A fitted model's guesses for real and hypothetical materials (not first-principles results):

monoclinic ScTaO4 [P2/c], vacant O site, in the growth that favours it most by ML-r2SCAN with HSE06 band edges (remark: further charges may be stable) => defect formation energy at the valence band maximum (q = +2) -5.95 eV